Machine-learning estimates, not calculations

crystal; functional; remark; work of separation W_sep [J m-2]
Ta₂Te₃(201̄) (C2/m)/Rb₂PtCl₆(100) (Fm3̄m); estimated r2SCAN+rVV10; this method failed a lab check: work of separation; 0.18
I4/mmm Y2BiO2(001) on Fm-3m CaO(100); estimated r2SCAN+rVV10; this method failed a lab check: work of separation; 0.49